Estimates, from a fitted model

For each compound: ML-estimated band gap [electron-volts]; ML-estimated Debye temperature θ_D [K]; ML-estimated melting point [K]; ML-estimated bulk modulus [GPa]; ML-estimated enthalpy of formation [eV/at.]
Tb1.3Sm0.7SO2 = 4.22, 380, 2353, 119, -3.6
Cd3Bi2I12 = 2.23, 110, 669, 14.6, -0.52
Ti0.95Hf0.05HgO3 (titanium hafnium mercury oxide) = 3.09, 340, 1309, 157, -2.2
CsSe (cesium selenide) = 2.04, 120, 890, 13.7, -1.1
Bi2Te2.24S0.76 = 0.25, 170, 875, 37.8, -0.20
Br3EuH12S6 = 2.39, 190, 477, 12.4, -0.55
Cd2Re0.5Te1.5O7 = 3.48, 260, 1148, 59, -1.4
Ca4.6Sr0.4Bi14O26 = 2.90, 240, 1264, 44.6, -1.7
Zr0.99Sn0.01S2 (zirconium tin sulfide) = 1.81, 270, 1690, 37.5, -1.8
Al0.09Ga0.91Sb0.8P0.2 = 0.96, 290, 1030, 64, -0.27
Ba2Ta2NiO8 (barium tantalum nickel oxide) = 3.46, 400, 2182, 141, -3.0
Rb2Sb2WO10 (P21/c, monoclinic) = 3.28, 350, 1397, 86, -1.9
Pb0.18Ba1.82SeI2O11 = 3.69, 240, 1005, 41.3, -1.4
CuGa0.86In0.14Se2 (copper gallium indium selenide) = 1.56, 260, 1270, 65, -0.57
K0.7Sr0.998Ce0.001PO4.301 = 7.38, 430, 1654, 69, -3.0
BaNdBO4 = 5.43, 360, 1815, 99, -3.4
PtSe (platinum selenide) (P42/mbc, tetragonal) = 0.75, 190, 1492, 106, -0.32
Na0.1Ti0.9O2 = 3.25, 580, 1744, 152, -3.2
Ag2Te0.6Se0.4 = 0.10, 150, 1116, 59, -0.12
TaZn2Si9N15 = 4.57, 740, 2109, 200, -1.2
Sm2MnO4 (samarium manganese oxide) = 3.15, 390, 2064, 141, -3.3
ZnO0.7S0.3 = 2.85, 380, 1888, 114, -1.5
HgB2Se4 = 2.17, 220, 946, 48.5, -0.23
LaAsFe2O6 = 2.25, 400, 1594, 107, -2.2
CsNdSiSe4 = 2.75, 170, 1303, 21.5, -1.5
BaTbNa0.25Li0.75Te3 = 1.89, 180, 1497, 33.1, -1.6
CsSnBr2.21Cl0.79 = 2.05, 140, 688, 17.8, -1.4
Ge0.6Sn0.4S2 (I-42d, tetragonal) = 3.09, 220, 1005, 20.7, -0.48
Lu2Rb8S7 (lutetium rubidium sulfide) = 3.07, 170, 1284, 24.7, -1.6
Ca3(BiO3)As (P63/mmc, hexagonal) = 1.42, 290, 1589, 57, -2.4
RbP(TeS3)2 = 2.27, 180, 687, 17.1, -0.41
Fe0.9Os0.1P4 (iron osmium phosphide) = 0.25, 670, 1415, 136, -0.40